Rough figures, taken from calculations and perturbed at random.

Approximate r²SCAN (VASP, relaxed) | the Ga-for-Ge substitution at plane 5, site 8 (1 Ge + 3 Si coordination) in wide sample 3 of the a-Ti0.50(Si,Ge)0.50-on-Si0.5Ge0.5 contact | change in n-type Schottky barrier height | about 0.4 eV
With the approximate r²SCAN (VASP, unrelaxed, k points: 4, spin orbit: False) functional, the change in n-type Schottky barrier height for In substituting for Si in plane 5 (site 3, 4 Si neighbors) at the a-Ti0.50Si0.50/Si interface, sample 8 works out to 0.9 eV.
The approximate r²SCAN (VASP, relaxed, force limit: 0.01) value of the change in n-type Schottky barrier height for substitutional Se on Si site 2 (2 Ti and 3 Si neighbors) in layer 2 of the a-Ti0.50Si0.50/Si interface (sample 14) is about 0.22 eV.
The approximate r²SCAN (VASP, relaxed) change in n-type Schottky barrier height for the Ga-for-Si substitution in layer 4 of a-Ni0.50(Si,Ge)0.50/Si0.5Ge0.5 interface sample 1 (site 2, NN: 2 Ge + 2 Si) is 0.73 eV.
For a-Ti0.50Si0.50/Si contact sample #7 with Si-site P in the film (site #1, neighbors 3 × Ti, 2 × Si), approximate r²SCAN (VASP, relaxed, k points: 4) gives the change in n-type Schottky barrier height as about 0.0 eV.
Our approximate r²SCAN (VASP, unrelaxed) estimate of the change in n-type Schottky barrier height for Si0.5Ge0.5 contacted by amorphous Ti0.50(Si,Ge)0.50 (sample 2) with As in place of Ge at site 3 of plane 4 (neighboring atoms: 1 Ge, 3 Si) is -0.32 eV.
Next is the As-for-Si substitution in layer 3 of a-Ti0.50(Si,Ge)0.50/Si0.5Ge0.5 interface sample 7 (site 1, NN: 3 Ge + 1 Si), where approximate r²SCAN (VASP, relaxed, k points: 4) puts the change in n-type Schottky barrier height at about -0.7 eV.
Evaluating the change in n-type Schottky barrier height for B for Si in plane 3 (site 1, with 4 Si as neighbours) at a contact of amorphous Ti0.50Si0.50 on Si, sample 15 with approximate r²SCAN (Ansatz, unrelaxed) gives about 0.45 eV.
Approximate r²SCAN (VASP, relaxed) puts the change in n-type Schottky barrier height for Sn for Si in the film (site 9, with 8 Ti as neighbours) at a contact of amorphous Ti0.62Si0.38 on Si, sample 2 at about 0.05 eV.
The entry for S substituting for Si in the film (site 1, 2 Ti and 4 Si neighbors) of the amorphous Ti0.50Si0.50/Si contact (wide sample 4) records the approximate r²SCAN (Ansatz, on VASP's structure, force limit: 0.015) change in n-type Schottky barrier height as 0.10 eV.
For B for Si in plane 2 (site 2, with 4 Si as neighbours) at a contact of amorphous Ni0.50Si0.50 on Si, sample 3, approximate HSE06 with spin–orbit coupling gives the change in n-type Schottky barrier height as 0.5 eV.
We consider interstitial B in the amorphous film of an a-Ti0.33(Si,Ge)0.67/Si0.5Ge0.5 contact (site 2, coordinated by 1 Ti, sample 4), for which the approximate r²SCAN (Ansatz, unrelaxed) change in n-type Schottky barrier height is about 0.06 eV.
Q: What is the approximate HSE06 with spin–orbit coupling change in n-type Schottky barrier height for the B-for-Si substitution on the amorphous side of the Ti0.33(Si,Ge)0.67/Si0.5Ge0.5 junction (sample 2, site 2, local environment: 2 Ti, 1 Ge, 2 Si)? A: about -0.2 eV.
In the case of Ga substituting for Si in plane 3 (site 1, 4 Si neighbors) at the a-Ni0.50Si0.50/Si interface, sample 3, the change in n-type Schottky barrier height from approximate HSE06 (VASP, unrelaxed) is about 0.5 eV.
For substitutional In on Si site 1 (1 Hf and 4 Si neighbors) in layer 2 of the a-Hf0.50Si0.50/Si interface (sample 3), approximate HSE06 with spin–orbit coupling gives the change in n-type Schottky barrier height as 0.40 eV.
